ML estimates for real and hypothetical materials.

tetragonal Ir₂LaNi₂ in I4/mmm by ML-DFT (r2SCAN) => Q_LSP (−ε′/ε″) at 633 nm 0.18
tetragonal AgAuBi in P4/nmm by ML-DFT (r2SCAN) => single-crystal elastic constant C66 19.6 GPa
monoclinic OTh₅Zr₆ in C2/m by ML-DFT (r2SCAN) => reflectivity for light of wavelength 550 nm 66.4 %
K3GeN in Cmcm by ML-DFT (r2SCAN) => B/G 2.01
In0.625Ga0.375As0.375P0.625/In0.6875Al0.3125As on GaSb(110) by ML-HSE06 with spin–orbit coupling => predicted bandgap of In₀.₆₂₅Ga₀.₃₇₅As₀.₃₇₅P₀.₆₂₅ 0.395 eV
tetragonal CoSn₃ in P4/mmm by ML-DFT (r2SCAN) => single-crystal elastic constant C13 41 GPa
tetragonal Cu₄Mg₄Zr in I4/mmm by ML-DFT (r2SCAN) => Q_LSP (−ε′/ε″) at 633 nm 0.39
monoclinic Co₄GeSi₃ in Pm by ML-DFT (r2SCAN) => electron spin polarisation at εF 11 %
BaAg2PbS4 in I222 by ML-DFT (r2SCAN) => largest thickness-shear coupling k² 0.7 %
rhombohedral Mn₂O₉S₃Sc₄Zr₂ in R3 by ML-r2SCAN+rVV10 => Poisson's ratio (μ) 0.327
tetragonal HfSn₂Zn in P4/nmm by ML-DFT (r2SCAN) => Im ε_inter at ħω = 2 eV 32.3
hexagonal AuCu₂GaIr₂Nb₂ in P6₃/mmc by ML-DFT (r2SCAN) => daylight transmittance of a 10 nm film 15.8 %